## BeO₃Sb [R3, #146]
ML-DFT-r2SCAN results
Froehlich coupling parameter of the electron polaron: 2.90

## Rh(SeO4)F [Cm]
ML-DFT-r2SCAN results
Froehlich coupling parameter of the electron polaron: 1.34

## LiBe2BO4 [Pc]
ML-DFT-r2SCAN results
Froehlich coupling parameter of the electron polaron: 1.55

## Ca₂N₂Zn [I4/mmm, #139]
ML-DFT-r2SCAN results
Froehlich coupling parameter of the electron polaron: 1.80

## AsFO₄Ti [C2/c, #15]
ML-DFT-r2SCAN results
Froehlich coupling parameter of the electron polaron: 4.4

## Cs₃GaO₃ [C2/m, #12]
ML-DFT-r2SCAN results
Froehlich coupling parameter of the electron polaron: 3.01

## AsRbSr [P6̄2m, #189]
ML-r2SCAN+rVV10 and r2SCAN results
Froehlich coupling parameter of the electron polaron: 0.97

## Ca₇MgO₄₀Ti₁₆ [Fmm2, #42]
ML-DFT-r2SCAN results
Froehlich coupling parameter of the electron polaron: 5.2